Estimates, from a fitted model

Columns: ML-estimated fundamental gap [eV]; ML-estimated volume per atom [Å³ per atom]
Mg$_{10}$Sb$_3$As$_2$N$_{15}$: 3.08 12.7
Gd2Ge1.7Si0.3Se7: 1.68 26
Cs(FeS2)2: 0.91 25
RbCl0.02Br0.98: 7.08 41
LiCdFeO$_3$: 2.23 10.9
Ag7O4: 1.47 17.0
Mg$_2$GeSe$_2$S$_2$: 2.53 22
ErIIn₂O₄: 2.85 16.8